1. orthorhombic PbV₄O₉ in Immm, No. 71: ML-r²SCAN+U and HSE06 ion-clamped dielectric constant 5.9
2. YGe/CdZnTe₂ (001): ML-r²SCAN with HSE06 band edges (remark: this method failed a lab check) n-SBH 0.4 eV